Surrogate-model predictions

ferroelectric orthorhombic HfO2, Cd on Hf's site next to interstitial N / ML-predicted HSE06 / binding energy of the pair in charge state +1 1.94 eV
4H-SiC, As_Si-Co_i pair / estimated HSE06 / complex binding energy with E_F at the valence band's top -1.18 eV